Estimated by a model fitted to DFT

formula & functional & remark & work of separation [J/m²] \\
\hline
cubic HfIr$_{3}$(111) on a tetragonal LaCuOS(001) substrate & ML-estimated r²SCAN+rVV10 & this method failed a lab check: work of separation & 2.29 \\